Output of a DFT surrogate for real and hypothetical materials (not simulated directly).

## ZnCd3Fe8O16 (Cm)
ML-r2SCAN+U results
magnetic energy difference ΔE = E<sub>other</sub> − E<sub>FM</sub> (lowest-energy other order): -93 meV per magnetic atom

## hexagonal Ca<sub>2</sub>Pd<sub>7</sub>Sr<sub>12</sub> (P-6, hexagonal)
ML-DFT-r2SCAN results
elastic constant C<sub>33</sub>: 44 GPa

## cubic Ti<sub>16</sub>NiPt<sub>16</sub>Ge<sub>16</sub> (I-43m, cubic), 300 K
ML-DFT-r2SCAN results
lattice thermal diffusivity: 4.6 mm²/s

## tetragonal Pd<sub>2</sub>Cu<sub>10</sub>AgAu<sub>11</sub> (P4mm, tetragonal)
ML-DFT-r2SCAN results
unscreened free-carrier plasma energy ħω_p: 7.23 eV